Estimates, from a fitted model

# ML-estimated elastic constant c44 [GPa]; ML-estimated Debye temperature [K]; ML-estimated thermal conductivity λ [W m⁻¹ K⁻¹]; ML-estimated volume per atom [Å³ per atom]
Fe₀.₈₅Mn₀.₁₅, 118 443 34.5 12.09
LaH₃S₃, 19.0 271 1.69 17.21
LiAu₇, 43.4 169 133 16.37
Ti₇V₆, 37.8 278 15.7 15.77
Ti0.2As0.8, 43.8 363 3.88 18.56
MgNbV, 48.7 329 17.5 17.64
SrPtF₆, 20.8 203 1.12 14.33
Fe2CoSe4, 42.4 250 2.63 17.42
Pb₀.₇₄Fe₀.₁₈Co₀.₀₀₂₄Ca₀.₀₇₇₆Al₁.₉₉O₄, 44.9 405 2.75 13.44
SiN, 39.9 672 101 12.03
Li₂P₄O₁₁, 33.8 484 2.81 11.80
TmVGa₂O₇, 45.3 425 2.49 12.28
Nb₀.₇₆Mo₀.₂₄, 30.8 300 63 17.32
MnC₀.₉₅Mo₀.₀₅O₃, 42.2 509 4.27 10.34
Cd₃Mn₂, 43.8 238 17.2 18.62
CeIn₃Sb₄, 21.5 201 4.55 29.8
Sr₃PdF₈, 30.5 342 2.11 15.60
Ta0.91Mo0.09, 78 269 35.5 17.90
AlFeCu2, 105 371 41.0 12.45
Zr₀.₉Ce₀.₁O₂, 70 523 4.71 11.79
NiCl, 12.8 226 13.1 17.87
cubic Pd₅₄Co₂₃Ga₂₃ (Fm-3m, No. 225), 85 300 35.3 13.76
Fe₂Ti₂O₅S₂, 49.1 444 3.04 13.07
tetragonal NaAs₃ (I4/mcm, No. 140), 10.0 196 1.54 25.8
Cd2Si, 33.2 273 7.4 21.9
GeCu, 52 330 53 15.12
K₂LiPdCl₇, 8.7 198 0.87 25.1
tetragonal Hf₅Ni₄Ga (P4₂/m, No. 84), 58 255 12.7 16.60
GaS₀.₇₂Se₀.₂₈, 9.9 237 8.1 22.3
CaF₃Tl, 22.4 263 1.38 17.35
Ba2ErNbO6, 75 439 2.96 14.89
Fe0.63As1.37O3, 18.3 304 2.62 14.39